Machine-learning estimates, not calculations

P-3m1 La2O2Se(0001) on I4/mcm TlSe(100); ML-estimated r2SCAN+rVV10; work of interfacial separation 0.41 J m-2
Pnma NiSi(001) on R-3m SrNiF6(11-20); ML-estimated r2SCAN+rVV10 (remark: this method failed a lab check: work of separation); work of interfacial separation 3.21 J m-2